Calculated results with some random noise added

We ran approximate HSE06 hybrid DFT on C on N's site next to a vacancy of B in BN in F-43m (remark: C_N–v_B can rearrange into a lower defect) and found that its E_bind (C_{N}× + V_{B}× ⇌ (C_{N}-V_{B})×, positive = bound) is 2.14 eV. When the H_{i}–H_{i} pair in cuprite cuprous oxide is calculated with approximate HSE06 hybrid DFT (remark: the host may rearrange around H_i–H_i(-2); the host may rearrange around H_i(-1)), the E_bind (H_{i}′ + H_{i}′ ⇌ (H_{i}-H_{i})′′, positive = bound) is 0.32 eV. When Ti on Hf's site next to interstitial H in monoclinic HfO2 in P21/c is calculated with approximate HSE06 hybrid DFT, the E_bind (Ti_{Hf}× + H_{i}• ⇌ (Ti_{Hf}-H_{i})•, positive = bound) is -0.08 eV. We ran approximate HSE06 hybrid DFT on the F_{i}–H_{i} pair in cubic calcium fluoride and found that its E_bind (F_{i}′ + H_{i}• ⇌ (F_{i}-H_{i})×, positive = bound) is 1.76 eV. We ran approximate HSE06 hybrid DFT on the O_{C}–O_{i} pair in 4H-silicon carbide and found that its E_bind (O_{C}•• + O_{i}× ⇌ (O_{C}-O_{i})••, positive = bound) is 1.01 eV. When the F_{O}–Sr_{La} pair in rhombohedral lanthanum aluminate is calculated with approximate HSE06 hybrid DFT, the E_bind (E_F at midgap, positive = bound) is 0.02 eV. When the Ge_{C}–Ge_{C} pair in cubic diamond (carbon) is calculated with approximate HSE06 hybrid DFT, the E_bind (Ge_{C}× + Ge_{C}× ⇌ (Ge_{C}-Ge_{C})×, positive = bound) is -2.89 eV. We ran approximate HSE06 hybrid DFT on the F_{N}–Mn_{Ga} pair in alpha-gallium nitride and found that its E_bind (neutral defects, positive = bound) is 1.84 eV.